Neural-network predictions (not calculations):

With ML-r2SCAN, we obtain for a dilute La solute in Co (space group Im-3m) a solution energy E_sol (elemental solute reference) of 3.57 eV.

Calculations on a dilute Ru dopant in cubic Al (space group Fd-3m, #227) with ML-r2SCAN yield a solution energy E_sol (elemental solute reference) of -1.91 eV.